README: all listed values are machine-learned estimates of what the stated method would give and should not be cited as calculations or measurements. Some random noise has been added.

For N_i–S_i in cubic CdTe, ML-estimated hybrid DFT (HSE06) gives the binding energy (positive if they attract) (between neutral defects) as 1.8 eV.
Turning to a pair made of Cu replacing B and Ta replacing B in h-boron nitride (P63/mmc, no. 194), the ML-estimated hybrid DFT (HSE06) binding energy (positive if they attract) (between neutral defects) amounts to 5.2 eV.
We consider the Pd-Ta pair (Pd_Si–Taᵢ) in 3C-SiC (F-43m, #216), for which the ML-estimated hybrid DFT (HSE06) binding energy (positive if they attract) (between neutral defects) is 4.4 eV.
Our ML-estimated hybrid DFT (HSE06) estimate of the binding energy (positive if they attract) (between neutral defects) for C_S–Bi_S in 2H-molybdenum disulphide is 0.28 eV.
Question: For interstitial Al next to interstitial C in β-Ga2O3 (C2/m), what is the association energy (neutral defects, positive = bound) in ML-estimated hybrid DFT (HSE06)? Answer: 0.9 eV.
Question: For a Ca vacancy complexed with a Cr substitutional on Ca (V_Ca–Cr_Ca) in cubic CaF2, what is the binding energy (positive if they attract) (between neutral defects) in ML-estimated hybrid DFT (HSE06)? Answer: about 6.82 eV.
Estimated pair binding energy (positive means attraction) for neutral defects for a pair made of Se incorporated on the As sublattice and Na incorporated on the B sublattice (SeAs–NaB) in cubic BAs (ML-estimated hybrid DFT (HSE06)): 2.5 eV.
Using ML-estimated hybrid DFT (HSE06), we find that the binding energy (positive if they attract) (between neutral defects) for interstitial Ag next to interstitial C in hexagonal La2O3 (P-3m1) is 3.8 eV.
Note on the niobium–selenium complex (Nb_i–Se_P) in zinc blende InP: binding energy (positive if they attract) (between neutral defects) with ML-estimated hybrid DFT (HSE06) is about 0.1 eV.
With the ML-estimated hybrid DFT (HSE06) functional, the binding energy (neutral pair relative to its separate neutral parts, positive if bound) for the 1NN complex of Bi at a site normally held by Mo with the La_Te substitutional defect in ML MoTe<sub>2</sub> works out to about 1.3 eV.
Estimated binding energy (positive if they attract) (between neutral defects) for Zr in an interstitial position next to Cu in an interstitial position in 2H-tungsten diselenide (#194) (ML-estimated hybrid DFT (HSE06)): 0.5 eV.
Here the binding energy of the complex (energy cost of separating the pair) for neutral pair from neutral constituents for Bi on Al's site next to interstitial Ta in wurtzite AlN (P63mc) is given by ML-estimated hybrid DFT (HSE06) as 0.9 eV.
For the Sc-La pair (Sc_B–La_B) in c-boron nitride, ML-estimated hybrid DFT (HSE06) gives the binding energy (positive if they attract) (between neutral defects) as about -0.1 eV.
The table lists the ML-estimated hybrid DFT (HSE06) association energy (energy released on pairing, with all species neutral) for an empty Se lattice site adjacent to La at a site normally held by Mo in ML MoSe<sub>2</sub> as 2.26 eV.
Property: association energy (neutral defects, energy cost of separating the pair); system: carbon at an interstitial site paired with vanadium at an interstitial site in hexagonal lanthanum oxide (P-3m1, #164); ML-estimated hybrid DFT (HSE06) value: 4.0 eV.
ML-estimated hybrid DFT (HSE06) puts the pair binding energy (neutral pair from neutral constituents, > 0 is attractive) for a vacancy of Al next to In on Al's site in zinc-blende AlAs (F-43m) at about 0.10 eV.
For the N–Cr complex (N_O–Cr_i) in theta-aluminium oxide, the E_bind for neutral pair from neutral constituents (positive = bound) expected from ML-estimated hybrid DFT (HSE06) is 5.38 eV.
[ML-estimated hybrid DFT (HSE06)] The E$_{bind}$ (neutral defects, positive if bound) for F on S's site next to interstitial W in 2H-MoS2 (P63/mmc) is 2.3 eV.
